Estimated by a model fitted to DFT

- film of cubic potassium tantalate (110) on monoclinic lead sesquioxide (100): ML-estimated r2SCAN+rVV10 work of separation 0.8 J/m²
- film of cubic cobalt aluminide (100) on rhombohedral KHoS2(0001): ML-estimated r2SCAN+rVV10 (remark: this method failed a lab check: work of separation) work of separation 0.5 J/m²
- film of orthorhombic Nb2B3(010) on orthorhombic antiperovskite Sr3SiO(010): ML-estimated r2SCAN+rVV10 (remark: this method failed a lab check: work of separation) work of separation 1.32 J/m²
- film of tetragonal niobium phosphide (001) on cubic boron arsenide (110): ML-estimated r2SCAN+rVV10 (remark: this method failed a lab check: work of separation) work of separation 3.41 J/m²
- film of orthorhombic Ru5Si3(100) on B2 ErMg(110): ML-estimated r2SCAN+rVV10 work of separation 3.8 J/m²
- film of L10 platinum manganese (001) on cubic dititanium carbide (100): ML-estimated r2SCAN+rVV10 work of separation 3.32 J/m²
- film of tetragonal barium molybdate (001) on tetragonal CZTSe(100): ML-estimated r2SCAN+rVV10 work of separation 0.29 J/m²
- film of fcc palladium(111) on hexagonal scandium monotelluride (10-10): ML-estimated r2SCAN+rVV10 work of separation 1.94 J/m²
- film of tetragonal manganese aluminum (001) on hexagonal beryllium oxide (0001)B: ML-estimated r2SCAN+rVV10 (remark: this method failed a lab check: work of separation) work of separation 1.75 J/m²
- P4/nmm PrOI(001) on P21/c NdSe2(100): ML-estimated r2SCAN+rVV10 work of separation 0.42 J/m²
- film of β-W(100) on sillenite bismuth silicon oxide (100): ML-estimated r2SCAN+rVV10 (remark: this method failed a lab check: work of separation) work of separation 2.79 J/m²
- film of cubic indium antimonide (110) on tetragonal Ga2AsP(100) [zincblende (110)]: ML-estimated r2SCAN+rVV10 work of separation 0.69 J/m²
- film of tetragonal bismuth oxyiodide (001) on cubic ceria(110): ML-estimated r2SCAN+rVV10 work of separation 0.36 J/m²
- film of hexagonal cobalt(0001) on CsCl-type NdCd(111): ML-estimated r2SCAN+rVV10 work of separation 2.92 J/m²
- film of cubic ZrMo2(110) on orthorhombic SRO(010): ML-estimated r2SCAN+rVV10 work of separation 4.94 J/m²
- film of CsCl-type YbPd(110) on tetragonal barium tungstate (001): ML-estimated r2SCAN+rVV10 (remark: this method failed a lab check: work of separation) work of separation 0.95 J/m²
- magnesium fluoride (100)/tungsten(110) interface: ML-estimated r2SCAN+rVV10 (remark: this method failed a lab check: a work of adhesion's change between two substrates) work of separation 0.65 J/m²
- film of rhombohedral thallium bismuth sulfide (0001) on orthorhombic molybdenum trioxide (100): ML-estimated r2SCAN+rVV10 work of separation 0.38 J/m²
- Si-terminated trimolybdenum silicide (110)/rhodium(111) interface: ML-estimated r2SCAN+rVV10 (remark: this method has passed no lab check, and failed one on pairs that react) work of separation 4.66 J/m²
- film of fcc aluminum(111) on cubic Co2MnSi(211): ML-estimated r2SCAN+rVV10 work of separation 3.36 J/m²
- film of tetragonal lead titanate (100) on 4H-CdBr2(0001): ML-estimated r2SCAN+rVV10 work of separation 0.33 J/m²
- film of WC-type molybdenum phosphide (10-11) on cubic strontium oxide (100): ML-estimated r2SCAN+rVV10 (remark: this method failed a lab check: work of separation) work of separation 1.01 J/m²
- film of orthorhombic ruthenium diboride (001) on fcc gold(111): ML-estimated r2SCAN+rVV10 work of separation 2.71 J/m²
- Imma BaAg2(011) on P6322 Ni3N(10-11): ML-estimated r2SCAN+rVV10 work of separation 2.24 J/m²
- film of hexagonal molybdenum monocarbide (11-20) on fcc nickel(110): ML-estimated r2SCAN+rVV10 work of separation 3.85 J/m²
- film of tetragonal yttrium tetraboride (001) on silica(110) (I-42d): ML-estimated r2SCAN+rVV10 (remark: this method failed a lab check: work of separation) work of separation 3.11 J/m²
- divanadium carbide (111)/iron(110) interface: ML-estimated r2SCAN+rVV10 (remark: this method has passed no lab check, and failed one on pairs that react) work of separation 4.27 J/m²
- film of hexagonal Hf5Si3(0001) on orthorhombic zirconium pentatelluride (010): ML-estimated r2SCAN+rVV10 work of separation 1.95 J/m²
- film of fcc gold(111) on zinc-blende aluminum antimonide (110): ML-estimated r2SCAN+rVV10 (remark: this method failed a lab check: work of separation) work of separation 1.45 J/m²
- R-3c Cr2O3(0001) on Fm-3m Rb2O(111): ML-estimated r2SCAN+rVV10 work of separation 2.21 J/m²
- Pm-3n V3Si(111) on P-3m1 Ni2In3(0001): ML-estimated r2SCAN+rVV10 work of separation 3.09 J/m²
- film of C49 zirconium disilicide (001) on B2 TbMg(100): ML-estimated r2SCAN+rVV10 work of separation 2.75 J/m²